{"compound": "H18C15O2", "space_group": "No. 2", "method": "ML-r2SCAN+rVV10", "hole effective mass mh* [m₀]": 10.0}
{"compound": "Cs3La2NpSe6", "space_group": "No. 141", "method": "ML-r2SCAN+rVV10", "hole effective mass mh* [m₀]": 3.5}
{"compound": "RbBa2Mg4CdAs5", "space_group": "I4/m", "method": "ML-DFT (r2SCAN)", "hole effective mass mh* [m₀]": 0.79}
{"compound": "BiS4ScSr", "space_group": "No. 141", "method": "ML-DFT (r2SCAN)", "hole effective mass mh* [m₀]": 0.65}
{"compound": "PbMo3O6(PO4)2", "space_group": "P21/m", "method": "ML-r2SCAN+U", "hole effective mass mh* [m₀]": 4.0}
{"compound": "AmBr2F", "space_group": "No. 8", "method": "ML-r2SCAN+rVV10", "hole effective mass mh* [m₀]": 7.8}
{"compound": "CaUMnF8", "space_group": "P-6c2", "method": "ML-r2SCAN+U", "hole effective mass mh* [m₀]": 34}
{"compound": "Be2SiO2NF", "space_group": "Pmm2", "method": "ML-DFT (r2SCAN)", "hole effective mass mh* [m₀]": 1.08}